Approximate values from a learned model for possibly hypothetical materials (not calculations).

With ML-HSE06+SOC, we obtain for an In0.3125Al0.4375Ga0.25N/InxGa1−xN (x = 0.0625) heterostructure, (0001) orientation, at the in-plane lattice constant of GaN (remark: this method failed a lab check) a valence band discontinuity ΔE_v (positive if higher in In0.3125Al0.4375Ga0.25N) of 0.0 eV.

Calculations on an In0.25Al0.125Ga0.625As/GaAs1−xPx (x = 0.125) heterostructure, (001) orientation, at the in-plane lattice constant of GaP with ML-HSE06+SOC (remark: this method failed a lab check) yield a valence band discontinuity ΔE_v (positive if higher in In0.25Al0.125Ga0.625As) of 0.1 eV.

With ML-HSE06+SOC, we obtain for a MgS1−xSex (x = 0.1875)/Si1−xGex (x = 0.8125) heterostructure, (110) orientation, at the in-plane lattice constant of Ge (remark: this method failed a lab check) a valence band discontinuity ΔE_v (positive if higher in MgS0.8125Se0.1875) of -2.5 eV.

With ML-HSE06+SOC, we obtain for a ZnS/InxAl1−xAs (x = 0.375) heterostructure, (001) orientation, at the in-plane lattice constant of GaAs (remark: this method failed a lab check) a valence band discontinuity ΔE_v (positive if higher in ZnS) of -1.2 eV.